# Machine-learning estimates for possibly hypothetical materials (not calculations)

trigonal SrCaAgBi [P3̄] | ML-r2SCAN and r2SCAN+rVV10 | static permittivity: 33.7